RaSr2FeGeO7 (space group Pna21) | ML-DFT (r2SCAN) | ΔEf: -2.5 eV atom⁻¹
praseodymium nickel germanide (Pr5Ni4Ge10) (space group P4/mbm) | ML-DFT (r2SCAN) | ΔEf: -0.7 eV atom⁻¹